Surrogate-model predictions for possibly hypothetical materials.

Within ML-r2SCAN, a neutral Tb vacancy defect in VTi2TaTb2N8 [P2/m] (terbium chemical potential at its upper limit) is found to have a formation energy of 7.70 eV. Within ML-r2SCAN, a neutral Si vacancy defect in Si5Te2O8 [I-4] (silicon chemical potential at its upper limit) is found to have a formation energy of 8.44 eV. A neutral Sc vacancy defect in ordered Sc0.5Al0.5N [Pmc2_1] (scandium chemical potential at its upper limit) was studied in ML-r2SCAN, where its formation energy equals 9.75 eV. Within ML-r2SCAN+rVV10, a neutral S vacancy in In2SbAsSe4S4 [I-4] (S-rich) is found to have a formation energy of 0.99 eV. Within ML-r2SCAN+rVV10, a neutral S vacancy in RbAlS2 [I-42d] (S-rich) is found to have a formation energy of 4.04 eV. A neutral N vacancy defect in Nb2HfMgN4 [P2/m] (nitrogen chemical potential at its upper limit) was studied in ML-r2SCAN, where its formation energy equals 2.79 eV. Within ML-r2SCAN, a neutral Ag vacancy defect in AgYGe2 [Pnma] (silver chemical potential at its upper limit) is found to have a formation energy of 0.32 eV. A neutral In vacancy defect in InZnSr [P-6m2] (indium chemical potential at its upper limit) was studied in ML-r2SCAN+rVV10, where its formation energy equals 1.75 eV. A neutral Ga vacancy in IrGa2 [Fm-3m] (Ga-rich) was studied in ML-r2SCAN, where its formation energy equals 1.63 eV. Within ML-r2SCAN+rVV10, a neutral Cd vacancy defect in Mn3Cd3Te6MoSe2 [P-1] (cadmium chemical potential at its upper limit) is found to have a formation energy of 1.29 eV. A neutral vanadium vacancy defect in V10Ba7RbO20 [I4/mmm] (vanadium chemical potential at its upper limit) was studied in ML-r2SCAN, where its formation energy equals 1.24 eV. A neutral O vacancy defect in RuAg6PO8 [P2] (oxygen chemical potential at its upper limit) was studied in ML-HSE06, where its formation energy equals 2.08 eV. Within ML-r2SCAN+rVV10, a neutral S vacancy defect in ULiRbS3 [Cmcm] (sulfur chemical potential at its upper limit) is found to have a formation energy of 4.16 eV. A neutral Mn vacancy defect in Sn5GaMn6Sc [P-6m2] (manganese chemical potential at its upper limit) was studied in ML-r2SCAN, where its formation energy equals 0.65 eV. Within ML-r2SCAN, a neutral O vacancy defect in PuCaCs2O6 [Fm-3m] (oxygen chemical potential at its upper limit) is found to have a formation energy of 0.84 eV. A neutral Zr vacancy defect in AlRh2Zr6 [Immm] (zirconium chemical potential at its upper limit) was studied in ML-r2SCAN, where its formation energy equals 2.36 eV. A neutral Li vacancy defect in Co2Ac3LiO9 [P-3m1] (lithium chemical potential at its upper limit) was studied in ML-r2SCAN+U, where its formation energy equals 5.00 eV. A neutral O vacancy defect in PbBiO5As [C2/m] (oxygen chemical potential at its upper limit) was studied in ML-r2SCAN, where its formation energy equals 2.28 eV. Within ML-r2SCAN, a neutral N vacancy defect in Ba4N2I [P2/m] (nitrogen chemical potential at its upper limit) is found to have a formation energy of 1.44 eV. Within ML-r2SCAN+rVV10, a neutral vanadium vacancy defect in VTaCu6S8 [P-4m2] (vanadium chemical potential at its upper limit) is found to have a formation energy of 5.99 eV. A neutral O vacancy in Sr2BAl3Sn2O12 [I41/acd] (O-rich) was studied in ML-r2SCAN+rVV10, where its formation energy equals 5.03 eV. Within ML-r2SCAN, a neutral C vacancy defect in Zr2ScVC4 [R3m] (carbon chemical potential at its upper limit) is found to have a formation energy of -0.02 eV. A neutral N vacancy in Hf3ZrN4 [R-3m] (N-rich) was studied in ML-r2SCAN, where its formation energy equals 3.28 eV. A neutral O vacancy defect in Ca2Si2O7 [C2/m] (oxygen chemical potential at its upper limit) was studied in ML-r2SCAN, where its formation energy equals 1.39 eV.